Surrogate-model predictions for real and hypothetical materials (not first-principles results)

Ga$_7$Ge$_8$As$_{24}$S$_{61}$ glass / ML-r²SCAN+D3 (remark: a learned potential made the glass) / formation energy E$_f$ -0.2 eV/atom
LaNi2C on AlN(000-1) / ML-r²SCAN with HSE06 band edges (remark: this method failed a lab check) / n-type Schottky barrier height 2.8 eV
Gd2Bi2AuI3O15 (Cc), (010) surface, from the bulk band edges / ML-HSE06 / ionization potential (IP) 7.0 eV
tetragonal Al$_5$Ir$_6$Ti (I$\bar{4}$2d) / ML-r²SCAN / rigidity modulus 125 GPa
trigonal AgZnV$_4$As$_6$O$_{22}$ (P312) / ML-r²SCAN+U / electron band mass 10 mₑ
58.7Al$_2$O$_3$·41.3ZrO$_2$ glass / ML-r²SCAN (remark: a learned potential made the glass) / static relative permittivity ε$_r$ 12
triclinic Ag$_2$Se$_2$O$_7$ (P$\bar{1}$) / ML-r²SCAN / E$_f$ -0.5 eV/atom
orthorhombic Ga$_2$Sr$_3$P$_4$ (Pnna) / ML-HSE06 / ε$_∞$ 7.9